Machine-learning estimates, not calculations

HfO2 (Pca21), complex of substitutional sulfur on the oxygen sublattice and silicon substituting for oxygen by estimated HSE06 -> binding energy (positive if they attract) (S_O(0) + Si_O(+4) → S_O–Si_O(+4)) 1.32 eV